amorphous Co73B22Ta5 was studied in ML-DFT-r2SCAN (remark: a learned potential made the glass), where its formation energy equals 0.00 eV/atom.